Estimates, from a fitted model

For each compound: ML-estimated resistivity [μΩ·cm]; ML-estimated bulk modulus [GPa]
ZrV2C2 = 37 197
HfCu = 29 123
GdPd2Ga = 48 105
La2Ni2Sn = 78 68
Sr3Ir = 68 27.8
Ti0.92W0.08 = 78 111
Ta0.56Mo0.44 = 11 224
V0.5Hf0.5N (Fm-3m) = 170 256
Ti2Co12As7 = 280 169
orthorhombic Ir6Sb5Te3 (#59) = 100 133
Ti4Ge2O = 130 163
RbNi2S2 = 180 40.1
Zn3Ge2Rh2 = 74 135
La0.743Fe2.4Co1.6Sb12 = 140 89
ReAs = 100 182
AgV2Se4 = 532 72
cubic Zr4Cu2O (#227) = 150 146
Y0.3Zr0.7 = 76 69
tetragonal TmNi2Ga2O (#139) = 43 139
HfZrTiNbCrC5 (Fm-3m) = 130 245
Pr(As3Co)4 = 190 121
cubic CaOs4Se12 (#204) = 340 79
FeNi2 = 6.1 179
Si8BIr4 = 120 213
LuP2Os3 = 140 242
BiRh0.97Pd0.03 = 36 124
Au2Tl = 29 88
TaFe4Ge6B2 = 120 179
LaB2Pd2Au = 54 142
K0.95Ni1.86Se1.75S0.25 = 280 38.5
Ni2Ge = 38 178
YSi3Pt = 47 132